Machine-learning estimates for materials that may not exist (not simulated directly):

ML-DFT (PBEsol) predicts that WHf35N18 (space group Cm) has a bulk modulus of 197 GPa.
ML-r2SCAN+rVV10 predicts that C4H12Br4CuN2 (space group C2/c) has a bulk modulus of 15.4 GPa.
ML-DFT (r2SCAN) predicts that Bi5Pt4MgLu4Tl (space group P3m1) has a bulk modulus of 84 GPa.
ML-DFT (r2SCAN) gives Ir2Fe7MnLu2 (space group Pa-3) a bulk modulus of 147 GPa.
ML-r2SCAN+rVV10 gives TlPbCaBr5 (space group P21/c) a bulk modulus of 21.0 GPa.
ML-r2SCAN+rVV10 predicts that MgCd2Se3 (space group Cc) has a bulk modulus of 53 GPa.
ML-DFT (r2SCAN) predicts that ZnRhNi2 (space group I4/mmm) has a bulk modulus of 199 GPa.
ML-DFT (r2SCAN) predicts that Mo2TiTa3S13 (space group P3m1) has a bulk modulus of 36.8 GPa.
ML-DFT (r2SCAN) gives BiSn3Zn4Sr2 (space group P3m1) a bulk modulus of 48.2 GPa.
ML-DFT (r2SCAN) predicts that WSc6C6 (space group R-3) has a bulk modulus of 157 GPa.
ML-DFT (r2SCAN) predicts that SnAu2La (space group P6_3/mmc) has a bulk modulus of 87 GPa.
ML-DFT (r2SCAN) gives ZnLa2Te (space group P2_1/m) a bulk modulus of 51.1 GPa.
ML-DFT (r2SCAN) gives ScSmGe (space group I4/mmm) a bulk modulus of 74 GPa.
ML-r2SCAN+rVV10 gives Al7PtAs8S32 (space group C2) a bulk modulus of 21.5 GPa.
ML-r2SCAN+rVV10 gives Sr4Cu3Re3SiNi (space group Pmm2) a bulk modulus of 67 GPa.
ML-DFT (r2SCAN) predicts that Ga12RhY4 (space group Im-3m) has a bulk modulus of 89 GPa.
ML-r2SCAN+rVV10 gives GaSc5S9 (space group P-1) a bulk modulus of 57 GPa.
ML-DFT (r2SCAN) predicts that SnAu2Er2 (space group P4_2/mnm) has a bulk modulus of 95 GPa.
ML-DFT (r2SCAN) gives Al3AgLa3 (space group C2/m) a bulk modulus of 51.1 GPa.
ML-DFT (r2SCAN) predicts that Ni11Nb10Zr6Hf (space group Cmcm) has a bulk modulus of 169 GPa.
ML-DFT (r2SCAN) predicts that Ni17S18 (space group R-3m) has a bulk modulus of 104 GPa.
ML-DFT (r2SCAN) gives InTiHf2B (space group P4/mmm) a bulk modulus of 134 GPa.
ML-r2SCAN+rVV10 predicts that K3Bi3PuS8 (space group R-3m) has a bulk modulus of 37.8 GPa.
ML-r2SCAN+rVV10 gives Sc31ZrSb32 (space group P-43m) a bulk modulus of 67 GPa.